CoFeLa2O6 in #13, calculated at 300 K | ML-r²SCAN+U | lattice thermal conductivity 3.37 W/(m K)